# Learned estimates of DFT results for possibly hypothetical materials (not calculations)

Calculations on the (110) surface of Ag2AlRhO4 (I-4) (from the bulk band edges) with ML-HSE06 yield an ionization potential of 6.28 eV.
Calculations on the (021) surface of Li4Sr4Sb3As (Pm) (from the bulk band edges) with ML-r2SCAN yield an ionization potential of 3.16 eV.
Calculations on the (100) surface of Li2KFeF6 (lithium potassium iron fluoride) (Fm-3m) (from the bulk band edges) with ML-HSE06 yield an ionization potential of 8.16 eV.
With ML-HSE06, we obtain for a potassium selenocyanate(101) slab (Pnma) (from the bulk band edges) an ionization potential of 5.96 eV.
With ML-r2SCAN, we obtain for the (001) surface of Ba2Ge (barium germanide) (Pnma) (from the bulk band edges) an ionization potential of 1.95 eV.
With ML-r2SCAN+rVV10, we obtain for the (110) surface of Cs2OsBr5Cl (I4mm) (from the bulk band edges) an ionization potential of 5.43 eV.
Calculations on a FeV5P6O24(1-11) slab (P1) (from the bulk band edges) with ML-HSE06 yield an ionization potential of 6.46 eV.
With ML-r2SCAN+rVV10, we obtain for the (001) surface of Y4Sn3Te9 (yttrium tin telluride) (Cmc2_1) (from the bulk band edges) an ionization potential of 4.96 eV.
Calculations on the (0001) surface of CaMg2BiP (calcium magnesium bismuth phosphide) (P3m1) (from the bulk band edges) with ML-HSE06 yield an ionization potential of 3.45 eV.
With ML-HSE06, we obtain for the (10-11) surface of K2Sr2Te3 (potassium strontium telluride) (R-3m) (from the bulk band edges) an ionization potential of 4.25 eV.
With ML-r2SCAN+U+rVV10, we obtain for a C14H28AuN2O12(011) slab (P-1) (from the bulk band edges) an ionization potential of 6.31 eV.
With ML-r2SCAN, we obtain for a lanthanum oxysulfide(0001) slab (P6_3/mmc) (from the bulk band edges) an ionization potential of 5.08 eV.
With ML-r2SCAN+rVV10, we obtain for an ordered RaTe0.2Se0.8(011) slab (Immm) (from the bulk band edges) an ionization potential of 4.57 eV.
With ML-HSE06, we obtain for the (10-2) surface of Rb2La(SeO4)2·6H2O (P21/c) (from the bulk band edges) an ionization potential of 7.44 eV.
With ML-r2SCAN+rVV10, we obtain for the (100) surface of smirnite (Bi2O5Te) (from the bulk band edges) an ionization potential of 5.59 eV.
With ML-HSE06, we obtain for the (010) surface of YSc3P4 (yttrium scandium phosphide) (P2/c) (from the bulk band edges) an ionization potential of 4.76 eV.
Calculations on a bismuth metasilicate(100) slab (Cmc2_1) (from the bulk band edges) with ML-r2SCAN yield an ionization potential of 6.95 eV.
Calculations on the (010) surface of Ba3Sb4 (barium antimonide) (Fdd2) (from the bulk band edges) with ML-r2SCAN+rVV10 yield an ionization potential of 3.46 eV.
With ML-HSE06, we obtain for a Fr3SbS4(110) slab (P4_122) (from the bulk band edges) an ionization potential of 4.71 eV.
Calculations on the (010) surface of VInF3 (vanadium indium fluoride) (P-1) (from the bulk band edges) with ML-r2SCAN+U+rVV10 yield an ionization potential of 4.05 eV.
With ML-HSE06, we obtain for the (01-12) surface of LiCa2Fe2N3 (P-3m1) (from the bulk band edges) an ionization potential of 3.51 eV.
Calculations on the (103) surface of CdMn2S3 (cadmium manganese sulfide) (Pm) (from the bulk band edges) with ML-r2SCAN+rVV10 yield an ionization potential of 6.08 eV.
Calculations on a magnesium germanium nitride(100) slab (Pna2_1) (from the bulk band edges) with ML-r2SCAN yield an ionization potential of 5.83 eV.
Calculations on a Ca2Ba3C2N6(312) slab (C2/c) (from the bulk band edges) with ML-r2SCAN yield an ionization potential of 2.53 eV.